Machine-learning estimates, not calculations

When Mo3B2(100) grown on Ti3Al(10-10) is calculated with ML-estimated r2SCAN+rVV10, the W_sep is 4.85 J/m².

When ZnAs(010) grown on LaGaO3(100) is calculated with ML-estimated r2SCAN+rVV10, the W_sep is 1.08 J/m².